Learned estimates of DFT results for known or invented materials

We ran ML-HSE06 on the (100) surface of Ba3P4 (space group Fdd2) (from the bulk band edges) and found that its VBM depth below vacuum is 3.45 eV.
When YScC2 (space group P-1) is calculated with ML-r2SCAN+rVV10, the predicted bandgap is 0.00 eV.